Q: What does ML-r²SCAN+rVV10 give for Fe12Ni3Te4Ir4Au (No. 164)?
A: The incompressibility K is 92 GPa.

Q: What does ML-r²SCAN give for CaInAl (Pnma)?
A: The incompressibility K is 49 GPa.

Task: estimate the ML-r²SCAN result for CaCdFeSi2 (I-4m2).
Answer: incompressibility K 80 GPa

Task: estimate the ML-r²SCAN result for Ba5Sr5Si4N12 (No. 166).
Answer: incompressibility K 82 GPa

Q: What does ML-r²SCAN give for La3Zr3Ir2N2 (Cmcm)?
A: The incompressibility K is 118 GPa.

Q: What does ML-r²SCAN+U give for BaLaCoTaO6 (No. 1)?
A: The incompressibility K is 150 GPa.

Q: What does ML-r²SCAN give for Mo2Co9Mg (No. 123)?
A: The incompressibility K is 182 GPa.

Task: estimate the ML-r²SCAN+rVV10 result for WTcSe4 (No. 123).
Answer: incompressibility K 41 GPa

Q: What does ML-r²SCAN give for Zr3NiRh2Zn2Mg (No. 38)?
A: The incompressibility K is 138 GPa.

Q: What does ML-r²SCAN give for Ho3Ir3Mg8 (No. 12)?
A: The incompressibility K is 69 GPa.

Q: What does ML-r²SCAN give for Ca2MgInSn2Ir4 (No. 216)?
A: The incompressibility K is 119 GPa.

Q: What does ML-r²SCAN give for NiMg2In4 (No. 12)?
A: The incompressibility K is 55 GPa.